Rough figures, taken from calculations and perturbed at random

baddeleyite-type HfO2, interstitial Cu immediately neighbouring one S atom in place of a host O atom / approximate HSE06 (remark: a level of S_O–Cu_i may be missing) / binding energy for S_O(+2) + Cu_i(+2) → S_O–Cu_i(+4) -0.54 eV